Estimates, from a fitted model

For each compound: ML-estimated electron work function [eV]; ML-estimated bulk modulus [GPa]; ML-estimated highest optical phonon frequency [cm⁻¹]; ML-estimated ΔH_f [eV/at.]
Br1 Ni1 | 4.8 26.5 262 -0.46
CsSC3F2 | 4.4 12.6 1768 -0.95
Ag4 Cs1 S3 | 4.2 37.2 272 -0.42
Ga1 O6 | 6.1 21.0 1293 -0.47
P0.99Sb0.01 | 4.3 26.0 484 -0.02
SiBaS3 | 4.4 30.5 615 -1.65
hexagonal In0.55Ga0.45N (No. 186) | 4.7 155 685 -0.35
Au3 V5 | 4.6 174 294 -0.08